ML-r2SCAN+rVV10 gives the Zn_Be + Be_Zn antisite pair in Ca2BeZn (space group R3m) (charge: 0) an energy to exchange two nearby atoms of -0.10 eV.
ML-r2SCAN+rVV10 predicts that Ba2SeS (space group Pmmn) has a bulk modulus of 43.0 GPa.
ML-r²SCAN predicts that Va_N^{×} in MnBe6C2N2 (space group R-3m) (N-rich growth conditions) has a defect formation energy of 4.71 eV.
ML-r²SCAN gives a-Fe67B27Nb6 (remark: a learned potential made the glass) a formation energy of -0.01 eV/atom.